These calculated values have been blurred a little, so none is exact

Crystal	Symmetry	System	Method	Pair binding energy at total charge 0 [eV]
HfZrO4	Pc	Mg substituting for Hf paired with the W_Hf substitutional defect at nearest-neighbour distance, an ordered alloy	approximate HSE06	0.8